These calculated values have been blurred a little, so none is exact.

If you need the migration barrier in the (0 0 1) plane for migration of the Ga interstitial in rhombohedral YOF (R-3m, no. 166, +3 charge state) (remark: In r2SCAN a form with the displaced host atom further from the guest, or the host further rearranged, lies up to 0.4 eV below the lowest compact form; In r2SCAN the search met a form with two or more host atoms on other elements' sites, 2.1 eV under the path's top), approximate r2SCAN meta-GGA gives 1.95 eV.
For Br migration by the interstitial mechanism in HfO2 (P21/c, monoclinic, charge +1), approximate HSE06 hybrid DFT gives the migration barrier in the (1 0 0) plane as 2.1 eV.
The approximate r2SCAN meta-GGA migration energy barrier along the [0 0 1] direction for Cr migration by the interstitial mechanism in Si3N4 (P63/m, β-phase, charge +2, unpaired electrons: 4) is about 0.4 eV.
For reference, the approximate HSE06 hybrid DFT migration barrier for 3D diffusion for migration of the Ge interstitial in bixbyite Y2O3 (Ia-3, no. 206, neutral) is about 1.1 eV.
The approximate r2SCAN meta-GGA functional places the migration barrier in the (0 0 1) plane for migration of the Au interstitial in bulk 2H-WSe2 (P6_3/mmc, no. 194, +1 charge state) (remark: r2SCAN's barrier changed by -0.12 eV from the smaller supercell to the larger, so it may not be converged in the cell's size) at about 0.1 eV.
In the case of Y migration by the vacancy mechanism in GaSb (F-43m, zinc-blende, on Ga's site, paired with a vacancy of Ga, charge -3) (remark: The lowest form's or the saddle's largest moves, in the smaller cell and then in HSE06, add up to over 0.8 Å, so HSE06's value is less sure), the migration barrier for 3D diffusion from approximate r2SCAN meta-GGA is 1.91 eV.
